Surrogate-model predictions

{"formula": "I4/mmm Y2BiO2(103) on Pm-3n Nb3Au(100)", "xc": "ML-estimated r2SCAN+rVV10", "W_sep [J/m2]": 2.05}
{"formula": "Tl(0001) on Li2CO3(001) (zabuyelite structure)", "xc": "ML-estimated r2SCAN+rVV10", "remark": "this method failed a lab check: a work of adhesion's change between two substrates", "W_sep [J/m2]": 0.36}
{"formula": "Fm-3m Li2Te(111)/P-4m2 AlInP2(001) [zincblende (100)]", "xc": "ML-estimated r2SCAN+rVV10", "W_sep [J/m2]": 0.71}
{"formula": "Pnma IrGe(101)/P6/mmm TaB2(0001)", "xc": "ML-estimated r2SCAN+rVV10", "W_sep [J/m2]": 4.72}
{"formula": "I4122 CdAs2(110)/Pnma CaH2(001)", "xc": "ML-estimated r2SCAN+rVV10", "W_sep [J/m2]": 0.91}
{"formula": "4H SiC(10-10) on I4/mmm Ba2HfS4(001)", "xc": "ML-estimated r2SCAN+rVV10", "W_sep [J/m2]": 1.13}
{"formula": "I4/mmm MoSi2(001)/P4/mmm Ba2Nb5O9(001)", "xc": "ML-estimated r2SCAN+rVV10", "W_sep [J/m2]": 1.32}
{"formula": "P63/mmc Ru(10-10)/F-43m ZnS(110)", "xc": "ML-estimated r2SCAN+rVV10", "remark": "this method failed a lab check: work of separation", "W_sep [J/m2]": 2.02}